## ThN(100) [Fm-3m]/CuGaO2(01-12) [R-3m] interface
ML-r2SCAN+rVV10 with HSE06 band edges results
remark: this method failed a lab check
electron barrier: 0.47 eV

## TaTe2(20-1) [C2/m]/Ge2As2Te5(0001) [P-3m1] interface
ML-r2SCAN+rVV10 with HSE06 band edges results
remark: this method failed a lab check
electron barrier: 0.38 eV

## Ti5Si4(100) [P4_12_12]/CdAs2(100) [I4_122] interface
ML-r2SCAN+rVV10 with HSE06 band edges results
remark: this method failed a lab check
electron barrier: 0.17 eV

## P42/mnm TaO2(110) on Fd-3m MgAl2O4(111)
ML-r2SCAN+rVV10 with HSE06 band edges results
remark: this method failed a lab check
electron barrier: 3.33 eV

## Au(110) [Fm-3m]/CuAlSe2(110) [I-42d] interface
ML-r2SCAN+rVV10 with HSE06 band edges results
remark: this method failed a lab check
electron barrier: 1.31 eV

## LaMg3(111) [Fm-3m]/ScAlO3(100) [Pnma] interface
ML-r2SCAN+rVV10 with HSE06 band edges results
remark: this method failed a lab check
electron barrier: 1.67 eV

## Fd-3m NdMg2(100) on C2/m ZnV2O6(10-1)
ML-r2SCAN+rVV10 with HSE06 band edges results
remark: this method failed a lab check; 4f levels left out
electron barrier: 0.41 eV

## YAg(111) [Pm-3m]/BaSb2O6(10-11) [P-31m] interface
ML-r2SCAN+rVV10 with HSE06 band edges results
remark: this method failed a lab check
electron barrier: 0.24 eV